A fitted model's guesses (not simulated directly):

With ML-r2SCAN on a learned potential's paths, we obtain for Fe migration by the vacancy mechanism in CoFe3 (P-6m2) (path: the easiest) an E_mig of 0.67 eV. Calculations on nickel interstitial migration in rhombohedral NiBr2 (R-3m) (ion charge: 2, path: the easiest) with ML-r2SCAN+U+rVV10 on a learned potential's paths yield an E_mig of 1.11 eV. With ML-r2SCAN+rVV10 on a learned potential's paths, we obtain for francium vacancy diffusion in hexagonal FrErS2 (P6_3/mmc) (ion charge: 1, path: the easiest) an E_mig of 0.52 eV. Calculations on manganese vacancy diffusion in trigonal MnAuF9 (P-3) (ion charge: 2, path: the easiest) with ML-r2SCAN+rVV10 on a learned potential's paths yield an E_mig of 2.19 eV. With ML-HSE06 on a learned potential's paths, we obtain for S migration by the interstitial mechanism in In2S3 (Pnma) (path: the easiest) an E_mig of 0.64 eV. With ML-HSE06 on a learned potential's paths, we obtain for barium interstitial migration in orthorhombic Ba3Sn2O7 (Cmcm) (ion charge: 2, path: the easiest) an E_mig of 1.00 eV. With ML-r2SCAN on a learned potential's paths, we obtain for arsenic vacancy diffusion in orthorhombic FeAsO4 (Pmn2_1) (ion charge: 2, path: the easiest) an E_mig of 1.84 eV. With ML-HSE06 on a learned potential's paths, we obtain for silver interstitial migration in cubic Ag3PS4 (P-43n) (ion charge: 1, path: the easiest) an E_mig of 0.12 eV. Calculations on oxygen interstitial migration in monoclinic LaPtO3 (P2_1/c) (ion charge: -2, path: the easiest) with ML-r2SCAN+U on a learned potential's paths yield an E_mig of 0.91 eV. Calculations on zinc vacancy diffusion in rhombohedral ZnAlSbS (R3m) (ion charge: 2, path: the easiest) with ML-r2SCAN+rVV10 on a learned potential's paths yield an E_mig of 0.82 eV. Calculations on indium interstitial migration in cubic ordered In0.125Ga0.875Sb (F-43m) (ion charge: 3, path: the easiest) with ML-r2SCAN+rVV10 on a learned potential's paths yield an E_mig of 0.71 eV. Calculations on Ti migration by the vacancy mechanism in ZrTi (I41/amd) (path: the easiest) with ML-r2SCAN on a learned potential's paths yield an E_mig of 0.48 eV.